Neural-network predictions (not simulated directly).

When F6Ge3Se2Zr (P21/c, monoclinic) is calculated with ML-r²SCAN+rVV10, the highest LO phonon frequency at Γ is 605 cm-1.
We ran ML-r²SCAN+rVV10 on TlCdInBr6 (P312) and found that its electron effective mass along [001] is 0.81 m₀.